| formula | symmetry | case | functional | remark | result |
|---|---|---|---|---|---|
| BiPd2Sr | Pna21 | (150) face | ML-r2SCAN+rVV10 | - | surface energy σ 0.9 J/m2 |
| MoVNaO6 | P1 | v_Na migration, ion charge: 2, path: the easiest | ML-HSE06 on a learned potential's paths | - | activation energy for migration 1.0 eV |
| Ni2In3 on AlAs(110) | - | - | ML-r2SCAN meta-GGA | - | specific interfacial energy 1.1 J/m2 |
| AuPd2Ge | Pnma | (001) face | ML-r2SCAN meta-GGA | - | WF 4.8 eV |
| Sr2ScAs2S | Fddd | - | ML-HSE06 hybrid DFT | - | predicted bandgap energy 0.0 eV |
| Pd2GeGa | P4/mmm | - | ML-r2SCAN meta-GGA | - | formation enthalpy -0.4 eV per atom |
| bilayer of MoO2I2 | - | - | ML-r2SCAN+rVV10 | this method failed a lab check | energy per unit area required to separate the layers 0.26 J/m2 |
| Bi3SbTe9Se9 | P1 | - | ML-r2SCAN+rVV10 | - | predicted bandgap energy 0.6 eV |
| Cr3Mo/a-ZrO2 gate stack | - | - | ML-r2SCAN meta-GGA | a learned potential made the glass; this method failed a lab check | effective gate work function φ_m,eff 4.1 eV |
| Sc2NdB6 | Immm | - | ML-r2SCAN meta-GGA | - | bulk modulus K 170 GPa |
| rhombohedral aluminum fluoride (10-14)/cubic ScNiBi(100) interface | - | - | ML-r2SCAN+rVV10 with HSE06 band edges | - | band offset VBM(AlF3) − VBM(ScNiBi) -7.2 eV |
| amorphous SiO2/HfO2 with a mixed-oxide dipole layer (75% La, 25% Ag) | - | - | ML-r2SCAN meta-GGA | a learned potential made the glass; this method failed a lab check; the HfO2 is largely crystalline | gate threshold voltage shift -0.82 V |